Surrogate-model predictions

silicon, Cl substituting for Si paired with an O_i interstitial | ML-predicted HSE06 | neutral complex dissociation energy 0.81 eV
α-Al2O3, one Hf atom in place of a host Al atom adjacent to Na substituting for Al | estimated HSE06 | binding energy (positive if they attract) (Hf_Al(+1) + Na_Al(-2) → Hf_Al–Na_Al(-1)) 1.26 eV
Ga2O3, Pd_i [+1], β-phase | estimated HSE06 | diffusion barrier 0.23 eV
monoclinic HfO2, Ta-on-Hf substitution in the first coordination shell of interstitial Be | estimated HSE06 (remark: shallow levels aren't counted) | position of the +1/0 level above the VBM 4.51 eV
monoclinic ZrO2, empty Zr lattice site and Ga at a site normally held by Zr side by side | surrogate HSE06 | binding energy (positive if they attract) (Ga_Zr(+1) + v_Zr(0) → Ga_Zr–v_Zr(+1)) 1.22 eV
α-quartz SiO2 [P3221], Be substituting for Si directly beside the V_O defect | ML-HSE06 | binding energy associated with Be_Si(-1) + v_O(+2) → Be_Si–v_O(+1) 4.19 eV
SiC [P63mc], Bi_int with charge +2, 4H | ML-r2SCAN | migration barrier 2.9 eV
alpha-Ge, Li interstitial paired with a N interstitial | estimated HSE06 | complex binding energy for total charge 0 1.05 eV
HfZrO4 [Pc], Al occupying one Hf site as a nearest neighbour of Cd on the Hf sublattice, an ordered alloy | ML-HSE06 (remark: shallow levels aren't counted) | transition level below conduction band (-3/-5) 0.02 eV
wurtzite GaN [P63mc], first-neighbour pair formed by an empty Ga lattice site and the N interstitial | ML-estimated HSE06 (remark: shallow levels aren't counted) | transition level below conduction band (+1/0) 2.12 eV
bulk hexagonal BN, Si replacing a N atom paired with Zr on the B site | ML-estimated HSE06 | pair binding energy at total charge +1 1.21 eV